Estimated by a model fitted to DFT

Within estimated r2SCAN, the Au interstitial carrying total charge -1 in GaN (wurtzite) is found to have a hopping barrier for long-range diffusion of 0.98 eV.
Within ML-predicted HSE06, a nearest-neighbor pair of interstitial nickel and titanium in place of one hafnium atom in HfO2 in Pca21 is found to have a binding energy (attraction positive) for Ti_Hf(-1) + Ni_i(0) → Ti_Hf–Ni_i(-1) of 0.55 eV.
Within ML-estimated HSE06, one Y atom in place of a host B atom as a nearest neighbour of Cl at a site normally held by N in h-BN in P63/mmc (remark: shallow levels aren't counted) is found to have a ε(+1/0) measured down from the conduction band edge of 1.14 eV.
Within ML-predicted HSE06, a vacancy left by a missing O atom immediately neighbouring the Na_i defect in θ-Al2O3 in C2/m is found to have a binding energy at E_F = the conduction band's bottom of 1.28 eV.
The S_Si-V_Si pair in charge state +2 in SiC (3C) was studied in ML-predicted r2SCAN, where its migration barrier equals 6.25 eV.
Within ML-estimated HSE06, one In atom in place of a host Si atom and Pd on the Si sublattice on neighbouring sites in diamond cubic Si in Fd-3m (remark: shallow levels aren't counted) is found to have a thermodynamic charge transition level (+1/0) from the valence band of 0.45 eV.
Within surrogate HSE06, a Fe_In substitution paired with Hf on the In site in CuAu-type InGaAs2 (an ordered alloy) (remark: shallow levels aren't counted) is found to have a thermodynamic +1/0 level above the valence band of 0.13 eV.
Diffusing Ta interstitials in charge state +2 in ZrO2 (tetragonal) was studied in surrogate r2SCAN, where its energy barrier for diffusion (excluding formation) equals 2 eV.